Estimates for ideal, clean interfaces

| Formula | Theory | Remark | Result |
|---|---|---|---|
| bcc Cr (110)/tetragonal CoGa3 (100) stack | ML-r2SCAN+rVV10 | - | work of interfacial separation 3.14 J m-2 |
| C2/c Cu6Sn5(100) on P63/mmc Ru(0001) | ML-r2SCAN+rVV10 | - | work of interfacial separation 3.14 J m-2 |
| matlockite-type LaOBr (001) with a Mo (110) overlayer | ML-r2SCAN+rVV10 | this method failed a lab check: a work of adhesion's change between two substrates | work of separation (WoS) 0.61 J m-2 |
| tetragonal CoGa3 (111)/rhombohedral RbLaSe2 (0001) stack | ML-r2SCAN+rVV10 | this method failed a lab check: work of separation | work of interfacial separation 0.47 J m-2 |
| P63/mmc C(0001) on I4/mmm In(001) | ML-r2SCAN+rVV10 | - | work of interfacial separation 0.28 J m-2 |
| hexagonal SrAg5 (0001)/CaF2-type NiSi2 (111) stack | ML-r2SCAN+rVV10 | - | work of interfacial separation 2.02 J m-2 |
| hexagonal Nb2GaC (0001)/tetragonal La2O2Te (103) stack | ML-r2SCAN+rVV10 | this method failed a lab check: work of separation | work of interfacial separation 1.94 J m-2 |
| Pm-3m LaPd3(111) on R-3c Zr3O(0001) | ML-r2SCAN+rVV10 | - | work of interfacial separation 3.3 J m-2 |
| Fm-3m HoAs(100) on R-3 Mo3Te4(11-20) | ML-r2SCAN+rVV10 | - | work of interfacial separation 0.62 J m-2 |
| Sr-terminated orthorhombic perovskite-type SrHfO3 (010) with a Na (110) overlayer | ML-r2SCAN+rVV10 | this method failed a lab check: a work of adhesion's change between two substrates | work of separation (WoS) 0.53 J m-2 |
| orthorhombic ScGe (010)/orthorhombic Cu2ZnSiS4 (010) stack | ML-r2SCAN+rVV10 | this method failed a lab check: work of separation | work of interfacial separation 0.92 J m-2 |
| H-phase Ti2AlN (0001)/SnSe (100) (Pnma) stack | ML-r2SCAN+rVV10 | this method failed a lab check: work of separation | work of interfacial separation 2.78 J m-2 |
| tetragonal Hf2Ge (112)/orthorhombic Mo2C (010) stack | ML-r2SCAN+rVV10 | - | work of interfacial separation 5.06 J m-2 |
| hexagonal MoP (10-11)/orthorhombic BaCO3 (001) stack | ML-r2SCAN+rVV10 | this method failed a lab check: work of separation | work of interfacial separation 0.56 J m-2 |
| δ-TaNi3 (010)/rhombohedral B6As (10-11) stack | ML-r2SCAN+rVV10 | this method failed a lab check: work of separation | work of interfacial separation 4.28 J m-2 |
| bct In (101)/orthorhombic Ir3Si4 (100) stack | ML-r2SCAN+rVV10 | - | work of interfacial separation 1.99 J m-2 |
| C15 PrPt2 (110)/cubic Si (110) stack | ML-r2SCAN+rVV10 | this method failed a lab check: work of separation | work of interfacial separation 3.2 J m-2 |
| orthorhombic Rb2P3 (001)/trigonal CaMg2N2 (0001) stack | ML-r2SCAN+rVV10 | - | work of interfacial separation 0.24 J m-2 |
| Pd(001) on W-ended WC(0001) (tungsten carbide structure) | ML-r2SCAN+rVV10 | this method has passed no lab check, and failed one on pairs that react | work of separation (WoS) 5.46 J m-2 |
| CsCl-type ErMg (100)/cubic SrTl (110) stack | ML-r2SCAN+rVV10 | - | work of interfacial separation 1.62 J m-2 |
| orthorhombic Zr3AlN (021)/body-centered cubic Na (110) stack | ML-r2SCAN+rVV10 | - | work of interfacial separation 1.21 J m-2 |
| Fm-3m CoSi2(110) on P-3m1 CaCd2P2(0001) | ML-r2SCAN+rVV10 | this method failed a lab check: work of separation | work of interfacial separation 1.32 J m-2 |
| Fm-3m ThGe(100) on Cmcm ZrGe2(010) | ML-r2SCAN+rVV10 | - | work of interfacial separation 2.23 J m-2 |
| cubic KZnF3 (110)/rhombohedral BaGeF6 (01-12) stack | ML-r2SCAN+rVV10 | - | work of interfacial separation 1.02 J m-2 |
| monoclinic Ni3Sn4 (001)/hexagonal NbB2 (10-11) stack | ML-r2SCAN+rVV10 | - | work of interfacial separation 2.17 J m-2 |
| face-centered cubic Al (100)/tetragonal TaRu (101) stack | ML-r2SCAN+rVV10 | - | work of interfacial separation 3.53 J m-2 |
| cubic NaCl (100)/cubic Na2S (110) stack | ML-r2SCAN+rVV10 | - | work of interfacial separation 0.3 J m-2 |
| Fm-3m Pt(110) on I4/m Ga2Te5(100) | ML-r2SCAN+rVV10 | this method failed a lab check: work of separation | work of interfacial separation 2.34 J m-2 |
| orthorhombic PbBr2 (001)/monoclinic Zn3Mo2O9 (001) stack | ML-r2SCAN+rVV10 | - | work of interfacial separation 0.44 J m-2 |
| cubic PrH2 (111)/rhombohedral Bi2Te2Se (0001) stack | ML-r2SCAN+rVV10 | this method failed a lab check: work of separation | work of interfacial separation 0.66 J m-2 |
| tetragonal VNi3 (101)/cubic V3Ge (100) stack | ML-r2SCAN+rVV10 | - | work of interfacial separation 4.81 J m-2 |
| monoclinic Ta2Te3 (20-1)/hexagonal Zn (0001) stack | ML-r2SCAN+rVV10 | - | work of interfacial separation 0.53 J m-2 |